A machine-learned model estimated all of the following values to approximate the stated functional; they are not calculations or measurements. Some random noise has been added.

The pairing energy (> 0 is attractive) for neutral pair from neutral constituents that surrogate HSE06 assigns to the Ag-Zn pair (Ag_Ge–Zn_Si) in zinc-blende Si0.5Ge0.5 (F-43m, ordered alloy) is about 0.8 eV.
Method: surrogate HSE06; property: full dissociation energy (cost of separating the cluster into a vacancy and individual dopants, all neutral); structure: a dopant-vacancy complex of composition Zn2GaV in silicon; value: 5.1 eV.
For the pair binding energy for neutral defects (energy released on pairing) for interstitial Ag next to interstitial Zn in ZnTe (F-43m), the surrogate HSE06 value is 0.7 eV.
Based on surrogate HSE06, the pairing energy (positive = bound) for neutral pair from neutral constituents for Fe on Ge's site next to Se on Si's site in zinc-blende SiGe (F-43m, an ordered alloy) is estimated at 2.1 eV.
Going by surrogate r²SCAN, the interface segregation energy (referenced to the dopant inside the semiconductor, negative if the best interface site attracts it) for Se substituting for Si at the interface of SiGe(001) with an overlayer of a-SrO (remark: an idealized interface; a learned potential made the glass) should be -0.4 eV.
We consider a complex of one vacancy and four In on adjoining lattice sites in germanium (Ge) after capturing Ti at an interstitial site, for which the surrogate HSE06 trapping energy (energy released when the neutral cluster binds one more neutral interstitial) is 1.5 eV.
Applied to vanadium on a lattice site paired with the Nb interstitial in diamond-cubic germanium, surrogate HSE06 gives the complex binding energy for neutral pair from neutral constituents (> 0 is attractive) as 2.2 eV.
Surrogate r²SCAN+rVV10 relaxed work of separation (cost per unit area of detaching the film, with the impurity on the more favourable face) for Ta(110) bonded to molybdenum disilicide-type WSi2(101) with a sheet density of 1.2e15 O atoms per cm² in between (remark: this method has passed no lab check, and failed one on pairs that react): 0.80 J m⁻².
Checked the surrogate HSE06 vacancy-dopant cluster binding energy (amount by which the neutral cluster lies below all its isolated neutral parts) for the Sb3V complex in diamond cubic silicon (Fd3̄m) and got 4.73 eV.
Evaluating the binding energy for neutral defects (isolated defects minus complex) for Pd<sub>Mo</sub>-Se<sub>S</sub> in molybdenite (MoS<sub>2</sub>) (P6<sub>3</sub>/mmc) with surrogate HSE06 gives 0.0 eV.
This section concerns wurtzite-type ZnO(10-10) coated with Pt(111), with a sheet density of 5.0e14 Cr atoms per cm² at the boundary (remark: not checked against measurements), whose interfacial work of separation (both surfaces relaxed, impurity retained by the one that binds it more strongly) in surrogate r²SCAN is 2.3 J m⁻².
The surrogate r²SCAN+rVV10 interfacial work of separation for Sn(100) on scheelite-type HfGeO4(001) with S impurities at 2.1e14 cm⁻² between them (remark: this method failed a lab check: a work of adhesion's change between two substrates) is 0.70 J m⁻².
For Ge at a site normally held by Si at the interface between EuSi2 and Si(110) (remark: an idealized interface), the dopant segregation energy (best interface site relative to the semiconductor interior, negative if the interface is preferred) expected from surrogate r²SCAN is about -0.46 eV.
